Estimates from a network trained on simulations for materials that may not exist (not calculations)

β-Al0.5In0.5GaO3/β-Ga2O3 on β-Al1.25In0.5Ga0.25O3(−201) by an ML model of a dielectric-dependent hybrid + spin-orbit coupling (remark: this method failed a lab check) -> hole barrier from the first layer into the second 0.37 eV
interface of KNbxSb1−xO3 (x = 0.5) with Ba0.5Sr0.5Sn0.25Ti0.75O3, (001) orientation, at the in-plane lattice constant of LaScO3 by an ML model of a dielectric-dependent hybrid + spin-orbit coupling (remark: this method failed a lab check) -> hole barrier from the first layer into the second -0.29 eV
SrHfO3/NaNbO3 on NdScO3(001) by an ML model of a dielectric-dependent hybrid + spin-orbit coupling (remark: this method failed a lab check) -> hole barrier from the first layer into the second -0.57 eV
interface of BaHfxGe1−xO3 (x = 0.5) with LiTaO3, (001) orientation, at the in-plane lattice constant of Ba0.5Pb0.5Sn0.5Ti0.5O3 by an ML model of a dielectric-dependent hybrid + spin-orbit coupling (remark: this method failed a lab check) -> hole barrier from the first layer into the second -0.29 eV
interface of β-Al1.25In0.5Ga0.25O3 with β-AlxIn1−xGaO3 (x = 0.5), (010) orientation, at the in-plane lattice constant of β-AlIn0.5Ga0.5O3 by an ML model of a dielectric-dependent hybrid + spin-orbit coupling (remark: this method failed a lab check) -> hole barrier from the first layer into the second -0.35 eV
interface of CaZrxGe1−xO3 (x = 0.5) with KxNa1−xSbO3 (x = 0.5), (001) orientation, at the in-plane lattice constant of BaTi0.25Ge0.75O3 by an ML model of a dielectric-dependent hybrid + spin-orbit coupling (remark: this method failed a lab check) -> hole barrier from the first layer into the second 0.18 eV
interface of NaSbO3 with BaTiO3, (001) orientation, at the in-plane lattice constant of LaAlO3 by an ML model of a dielectric-dependent hybrid + spin-orbit coupling (remark: this method failed a lab check) -> hole barrier from the first layer into the second -1.40 eV
SrGeO3/LaYO3 on BaSnO3(001) by an ML model of a dielectric-dependent hybrid + spin-orbit coupling (remark: this method failed a lab check) -> hole barrier from the first layer into the second 0.31 eV
interface of BaxPb1−xSnO3 (x = 0.5) with BaHfxSn1−xO3 (x = 0.25), (001) orientation, at the in-plane lattice constant of Ba0.5Pb0.5SnO3 by an ML model of a dielectric-dependent hybrid + spin-orbit coupling (remark: this method failed a lab check) -> hole barrier from the first layer into the second 0.38 eV
interface of LaScO3 with PbHfxTi1−xO3 (x = 0.25), (001) orientation, at the in-plane lattice constant of BaTiO3 by an ML model of a dielectric-dependent hybrid + spin-orbit coupling (remark: this method failed a lab check) -> hole barrier from the first layer into the second -0.98 eV
CaSnO3/YScO3 on SrHf0.25Ti0.75O3(001) by an ML model of a dielectric-dependent hybrid + spin-orbit coupling (remark: this method failed a lab check) -> hole barrier from the first layer into the second -0.96 eV
KTaO3/CaZr0.5Ge0.5O3 on BaTiO3(001) by an ML model of a dielectric-dependent hybrid + spin-orbit coupling (remark: this method failed a lab check) -> hole barrier from the first layer into the second 0.26 eV
interface of β-Ga2O3 with β-Al0.75In0.5Ga0.75O3, (−201) orientation, at the in-plane lattice constant of β-Al1.5Ga0.5O3 by an ML model of a dielectric-dependent hybrid + spin-orbit coupling (remark: this method failed a lab check) -> hole barrier from the first layer into the second -0.37 eV
interface of BaTiO3 with NaTaxNb1−xO3 (x = 0.25), (001) orientation, at the in-plane lattice constant of BiInO3 by an ML model of a dielectric-dependent hybrid + spin-orbit coupling (remark: this method failed a lab check) -> hole barrier from the first layer into the second 0.13 eV
YScO3/Sr0.5Ca0.5Hf0.75Sn0.25O3 on PbSnO3(001) by an ML model of a dielectric-dependent hybrid + spin-orbit coupling (remark: this method failed a lab check) -> hole barrier from the first layer into the second 0.72 eV
interface of BaSnO3 with La0.5Bi0.5Al0.25Lu0.75O3, (001) orientation, at the in-plane lattice constant of BaSn0.25Ti0.75O3 by an ML model of a dielectric-dependent hybrid + spin-orbit coupling (remark: this method failed a lab check) -> hole barrier from the first layer into the second -1.72 eV
La0.5Y0.5ScO3/Ba0.5Sr0.5TiO3 on K0.5Ag0.5NbO3(001) by an ML model of a dielectric-dependent hybrid + spin-orbit coupling (remark: this method failed a lab check) -> hole barrier from the first layer into the second -0.32 eV
interface of PbSnO3 with BaTiO3, (001) orientation, at the in-plane lattice constant of SrTiO3 by an ML model of a dielectric-dependent hybrid + spin-orbit coupling (remark: this method failed a lab check) -> hole barrier from the first layer into the second 0.27 eV
interface of β-Al0.75In0.5Ga0.75O3 with β-AlGaO3, (001) orientation, at the in-plane lattice constant of β-Al0.75In0.5Ga0.75O3 by an ML model of a dielectric-dependent hybrid + spin-orbit coupling (remark: this method failed a lab check) -> hole barrier from the first layer into the second 0.13 eV
interface of β-Al0.25In0.25Ga1.5O3 with β-(InxGa1−x)2O3 (x = 0.125), (010) orientation, at the in-plane lattice constant of β-Al0.75In0.25GaO3 by an ML model of a dielectric-dependent hybrid + spin-orbit coupling (remark: this method failed a lab check) -> hole barrier from the first layer into the second 0.05 eV
NaTa0.75Sb0.25O3/PbTiO3 on SrZrO3(001) by an ML model of a dielectric-dependent hybrid + spin-orbit coupling (remark: this method failed a lab check) -> hole barrier from the first layer into the second -1.17 eV
interface of Ba0.5Sr0.5Zr0.25Sn0.75O3 with SrSnO3, (001) orientation, at the in-plane lattice constant of SrSnO3 by an ML model of a dielectric-dependent hybrid + spin-orbit coupling (remark: this method failed a lab check) -> hole barrier from the first layer into the second 0.07 eV
interface of AgTaO3 with KTaO3, (001) orientation, at the in-plane lattice constant of NdGaO3 by an ML model of a dielectric-dependent hybrid + spin-orbit coupling (remark: this method failed a lab check) -> hole barrier from the first layer into the second 0.91 eV
interface of PbHfO3 with SrxPb1−xZrO3 (x = 0.5), (001) orientation, at the in-plane lattice constant of NaNbO3 by an ML model of a dielectric-dependent hybrid + spin-orbit coupling (remark: this method failed a lab check) -> hole barrier from the first layer into the second -0.15 eV